Ni2Zn5 (P4/mbm)
functional: ML-r2SCAN
predicted VBM–CBM gap: 0.00 eV

YAgSb2 (Pbcm)
functional: ML-r2SCAN
electron-phonon resistivity at 300 K: 33.1 μΩ-cm

C₇H₅Cl₃O (P2₁/c, No. 14)
functional: ML-r²SCAN+rVV10
me*: 5.1 m₀

Y₂WN₄ (P2₁/c, No. 14)
functional: ML-r2SCAN
me*: 1.46 m₀

a-Te₀.₆₅La₀.₃₅O₁.₁₁N₀.₄₈
functional: ML-r2SCAN
remark: a learned potential made the glass
ΔEf: -1.71 eV atom⁻¹

TcP₃ (100) deposited on Sr₂Ta₂O₇ (010)
functional: ML-r²SCAN+rVV10
remark: this method failed a lab check
ideal work of separation (W_sep): 0.57 J m⁻²

amorphous Ti87Si13 oxide
functional: ML-r²SCAN+rVV10
remark: a learned potential made the glass
elastic modulus: 112 GPa

Ge2S (P31m), Ge and S on each other's sites, charge: 0
functional: ML-r²SCAN+rVV10
swap energy ΔE_swap for two nearby atoms: 1.28 eV

Zr2Fe3Al (P63/mmc)
functional: ML-r2SCAN
ωp: 2.38 eV

HoCu₂O₅ (Cmcm, No. 63)
functional: ML-r²SCAN+U
compression modulus: 125 GPa

ordered Sr₃Sb₀.₅P₁.₅ (I4̄2d, No. 122)
functional: ML-r2SCAN
ε∞ (r2SCAN): 7.37

a-Se₅₆Si₂₅Ga₁₉
functional: ML-r²SCAN+D3
remark: a learned potential made the glass
ΔEf: -0.45 eV atom⁻¹

Sr₃Ge₂P₂ (P2₁/m, No. 11)
functional: ML-r²SCAN+rVV10
ωp: 2.01 eV

Sr₄Sc₃Nb₂GaN₁₀ (C2/c, No. 15), Sr monovacancy, at the defect's most favorable μ limit
functional: ML-r²SCAN with HSE06 band edges
remark: further charges may be stable
formation energy with the Fermi level at midgap: 2.69 eV

Rb₂SeCl₄ (P4/mmm, No. 123)
functional: ML-r2SCAN
compression modulus: 12.5 GPa

Cs4Ta2Tl10PbO21 (I4/mmm)
functional: ML-r2SCAN
compression modulus: 82 GPa

a-Al₂O₃-SiO₂-Ta₂O₅-HfO₂ (molar ratio 50:32.8:6.2:10.9)
functional: ML-r²SCAN+rVV10
remark: a learned potential made the glass
elastic modulus: 126 GPa

single-layer α-In₂Se₃ (octahedral In down) in contact with PdTe₂
functional: ML-r²SCAN+rVV10 with HSE06 band edges
remark: this method failed a lab check
Schottky barrier to the conduction band: -0.30 eV

Sc₂U₄Rh₃Au₈ (P4/m, No. 83)
functional: ML-r2SCAN
ωp: 2.29 eV

amorphous Si14Sb13Te73
functional: ML-r²SCAN+D3
remark: a learned potential made the glass
ΔEf: 0.04 eV atom⁻¹

film of Zr₃Te (100) on SrSiO₃ (111̄)
functional: ML-r²SCAN+rVV10 with HSE06 band edges
remark: this method failed a lab check
Schottky barrier to the conduction band: 1.06 eV

Zr (P6₃/mmc, No. 194), dilute Au solute
functional: ML-r2SCAN
dissolution energy from the elemental solute: -0.70 eV

CsKCl₂O₈ (P1, No. 1)
functional: ML-r2SCAN
E_form: -0.72 eV atom⁻¹

a-HfO₂-MgO (molar ratio 59:41)
functional: ML-r2SCAN
remark: a learned potential made the glass
static dielectric constant: 16.4